To the reader: each result here is what a machine-learned model estimates the named functional would give, not a calculation or measurement. Some random noise has been added.

We consider ruthenium aluminide (110) in contact with ruthenium diboride-type ruthenium diboride (210) across an interface containing boron impurities at 9.4e14 cm⁻² (remark: this method has passed no lab check, and failed one on pairs that react), for which the ML-predicted r²SCAN+rVV10 separation energy per unit area (after relaxation, impurity kept on the side that minimizes the energy) is 3.4 J/m^2.
As for the gold(001)/CuAl2-type dinickel boride (112) boundary decorated with an amount of zirconium equivalent to 0.20 ML (remark: this method has passed no lab check, and failed one on pairs that react), the relaxed work of separation (impurity left on the energetically preferred surface) with ML-predicted r²SCAN+rVV10 comes out at 3.1 J/m^2.
For vanadium(110) on orthorhombic perovskite-type lanthanum indate (100) with 0.44 ML of hydrogen trapped beneath the film (remark: not checked against measurements), the ML-predicted r²SCAN work of separation is 2.2 J/m^2.
The ML-predicted r²SCAN prediction for the relaxed interfacial work of separation of the gold(111)/Co-ended FeSi-type cobalt monosilicide (111) junction incorporating an amount of sulfur equivalent to 1/2 ML (remark: not checked against measurements) is 0.3 J/m^2.
Our ML-predicted r²SCAN estimate of the relaxed work of separation (cost per unit area of detaching the film, with the impurity on the more favourable face) for tin(100) on W-ended tungsten carbide-type tungsten carbide (0001) with 9.7e14 oxygen atoms per square centimetre trapped beneath the film (remark: not checked against measurements) is 0.3 J/m^2.
Based on ML-predicted r²SCAN, the relaxed work of separation (cost per unit area of detaching the film, with the impurity on the more favourable face) for an overlayer of hafnium(0001) on Fe2P-type palladium silicide (112̄1) with 1.00 ML of fluorine at the buried interface (remark: not checked against measurements) is estimated at 0.1 J/m^2.
In the ML-predicted r²SCAN description of the titanium aluminide (101)/olivine-type beryllium aluminate (101) boundary decorated with aluminum impurities at 4.4e14 cm⁻² (remark: not checked against measurements), the work of adhesion (energy per area to part the interface into relaxed surfaces, leaving the impurity where the energy is lower) is 1.2 J/m^2.
This section concerns chromium(110) in contact with anti-CdI2-type tantalum hemicarbide (0001) across an interface containing phosphorus at an areal density of 3.3 nm^-2 (remark: this method has passed no lab check, and failed one on pairs that react), whose work of adhesion (energy per area to part the interface into relaxed surfaces, leaving the impurity where the energy is lower) in ML-predicted r²SCAN+rVV10 is about 3.9 J/m^2.
